formula; space group; functional; formation energy [eV atom⁻¹]
Ga2 In1 Mg4; P1; ML-DFT (r2SCAN); -0.1
Ga1 K5 Sn2; P21/m; ML-DFT (r2SCAN); -0.3
Cs2CuBr3; C2/c; ML-r2SCAN+rVV10; -1.5
As1 Mn1 Zr1; P-62m; ML-DFT (r2SCAN); -0.9
Ag5 Pd1; Cmmm; ML-DFT (r2SCAN); 0.0
Cl4 Na1 Rh1; P212121; ML-DFT (r2SCAN); -1.3
O4 Pt3 Zn1; Cmmm; ML-DFT (r2SCAN); -0.7
Al1 Pd5 Sn1; P4/mmm; ML-DFT (r2SCAN); -0.6